Machine-learning estimates, not calculations

At the ML-HSE level, a complex of substitutional C on the O site and substitutional Zr on the Sn site in rutile tin(IV) oxide shows an Eb (positive means attraction) for Fermi level in the middle of the gap of 0.33 eV.

According to ML-estimated HSE, a complex of substitutional Bi and interstitial Cu in germanium-I has an Eb (positive means attraction) for neutral defects of -0.04 eV.